Co₃Fe/ZrO₂ / ML-r2SCAN (remark: a learned potential made the glass) / unrelaxed interfacial separation energy per unit area: 2.0 J m-2
fluorite CaF₂(111) on top of β-BaO₂H₂(001) / ML-r2SCAN+rVV10 (remark: this method failed a lab check) / ideal work of separation (W_sep): 0.5 J m-2
amorphous Al65Hf18Ti17 oxide / ML-r2SCAN+rVV10 (remark: a learned potential made the glass) / gravimetric density: 4.8 g/cm³
Mg3BiRhO6 (R-3c) / ML-r2SCAN / conduction-band effective mass: 1.4 m_e
Cd₁₆Ca₈OSe₁₅S₈ (P1) / ML-HSEsol / estimated band gap Eg: 2.2 eV
K2CaWO2(PO4)2 (C2) / ML-r2SCAN+U / bulk modulus B: 51 GPa
MoTlLiCl₆ (P1) / ML-HSE06 / estimated band gap Eg: 1.3 eV
Ba2P (P-3m1), (0001) surface / ML-r2SCAN / surface energy per unit area: 0.2 J m-2
AuW/ZrO₂ / ML-r2SCAN (remark: a learned potential made the glass; this method failed a lab check) / effective gate work function φm,eff: 4.4 eV
LaY3O6 (C2), Y migration by the vacancy mechanism, charge: 2, path: the easiest / ML-r2SCAN on a learned potential's paths / barrier height for migration: 2.3 eV
Hf₃Mo/ZrO₂, with 4.5 O/nm² at the interface / ML-r2SCAN (remark: a learned potential made the glass; this method failed a lab check) / effective gate work function φm,eff: 3.6 eV
AlZn₃ (Pna2₁), Al/Zn site exchange, charge: 0 / ML-r2SCAN / formation energy of a close antisite pair: 0.0 eV